Estimates, from a fitted model

For each compound: ML-estimated band gap [eV]; ML-estimated coefficient of thermal conductivity [W/(m K)]; ML-estimated melting point T_m [kelvin]; ML-estimated energy of formation [eV/atom]; ML-estimated high-frequency dielectric constant
Ag3LiTe2 is 0.64 0.363 1035 -0.38 10.6
BCoBi2O6 is 1.9 1.80 1248 -1.64 5.3
Rb2Si3Sb2S10 is 2.6 0.88 888 -0.84 5.2
cadmium tellurate is 3.1 6.2 1353 -1.27 3.77
BiI0.1Cl0.9 is 0.60 0.62 612 -0.62 8.2
K4Cd0.7Hg0.3P2 is 1.4 1.28 952 -0.46 4.91
Zn0.3Mg2.7Sb2 is 0.78 1.58 1175 -0.45 11.8
Mn0.06Co0.94F9C3 is 4.5 1.88 380 -1.77 1.88
PdCsCl3 is 2.2 0.97 748 -1.38 3.50
Pr2Si2S2O5 is 4.2 2.11 1628 -3.08 4.03
YSc3B4O12 is 6.2 7.7 1784 -3.37 3.35
Sr0.2Ba0.8HI is 4.0 1.00 1102 -1.44 4.30
W15Cs2O32 is 0.70 5.8 1881 -2.06 6.9
Sr0.02Si0.98O2 is 8.7 5.4 1534 -3.16 2.31
Lu3K5As2C6O24 is 5.3 1.49 1198 -2.26 2.65
Ag2TiTeO6 is 2.4 1.54 1194 -1.50 4.53
AgEr2LiSe4 is 1.9 1.15 1470 -1.61 6.5
NaY3MnSiSe8 is 1.9 0.89 1355 -1.53 6.8
Ca3Si2PbTeO11 is 4.0 1.45 1641 -2.68 3.37
Y0.6Sc1.4O3 (Ia-3, cubic) is 5.8 9.6 2591 -3.96 3.86
Sr2GeS4 is 3.1 1.34 1500 -1.64 4.71
Tb5Cd4CsTe12 is 1.4 0.65 1358 -1.20 7.6
CeY2ClO4 is 2.9 2.82 2168 -3.74 3.66
NiO0.4F0.6 is 3.0 13.9 1492 -1.43 4.11
ZrCoBi2O6 (P2_1/c, monoclinic) is 1.9 1.53 1511 -1.99 5.6
LiZrKO3 is 5.4 2.28 1547 -2.93 3.21
Tl2Cd3Se4 is 1.7 0.65 1010 -0.56 7.7
AlTcHgO4 is 2.0 3.18 1406 -2.02 4.90
Cu3KSr2O5 (C2/m, monoclinic) is 1.1 2.99 1491 -1.73 5.1
ScPd0.85Ni0.15Sb is 0.21 4.45 1628 -1.10 16.0
ClITc is 2.0 1.72 778 -0.44 5.9
Te0.55S0.45 (P3_121, trigonal) is 1.3 1.78 592 0.00 12.7